Rough figures, taken from calculations and perturbed at random.

For a MgNi electrode on amorphous HfO2 (remark: a learned potential made the glass; doubtful), the Schottky barrier height for holes expected from approximate r2SCAN with HSE06 band edges is about 4.69 eV.
For Fe_i diffusion in orthorhombic Si2N2O (Cmc21, #36, q=+2, unpaired electrons: 4), the migration energy along [0 0 1] expected from approximate DFT-r2SCAN is 0.7 eV.
Method: approximate r2SCAN with HSE06 band edges; property: Schottky barrier height for holes; structure: the 6H-SiC(000-1)–YCu5 interface (remark: this method failed its lab check); value: about 0.92 eV.
Using approximate DFT-HSE06, we find that the E_bind (positive means attraction) for N_C (q = +1) + V_C (q = 0) -> (N_C–V_C) (q = +1) for a N–vacancy defect pair (N_C–V_C) in 3C-SiC (F-43m, #216) is 0.44 eV.
